compound  theory  remark  result
lithium selenide (111)/potassium iodide (110), fit 2  ML-r²SCAN+rVV10 with HSE06 band edges  -  valence band discontinuity ΔEv (positive if higher in the film) 1.04 eV
a-Nb0.54Hf0.46O2.27  ML-r²SCAN with HSE06's shift  a learned potential made the glass; this method failed a lab check  predicted Tauc gap 4.28 eV
interface of β-Al1.25In0.25Ga0.5O3 with β-Al0.5In0.25Ga1.25O3 on β-Ga2O3(010)  an ML model of a dielectric-dependent hybrid+SOC  this method failed a lab check  valence band discontinuity ΔEv (positive if higher in the first layer) -0.24 eV
interface of InxGa1−xSb (x = 0.0625) with In0.1875Al0.8125As0.6875Sb0.3125 on GaAs(110)  ML-HSE06+SOC  this method failed a lab check  valence band discontinuity ΔEv (positive if higher in the first layer) 1.01 eV